Machine-learning estimates, not calculations

{"compound": "2H-tungsten diselenide", "system": "(Ga_{W}–v_{Se}) defect complex", "method": "surrogate HSE06", "remark": "shallow levels aren't counted", "(+/0) donor level above the valence band [eV]": 0.19}
{"compound": "monoclinic HfO2", "space_group": "P21/c", "system": "interstitial Mn next to interstitial Ni", "method": "ML-estimated HSE06", "remark": "shallow levels aren't counted", "(6+/5+) transition level above the valence band [eV]": 1.03}